Estimated by a model fitted to DFT

estimated r²SCAN+rVV10 predicts that the rhombohedral BaTiO3 (11-20)/cubic BaZrO3 (100) interface has a W_sep of 1.29 J m-2.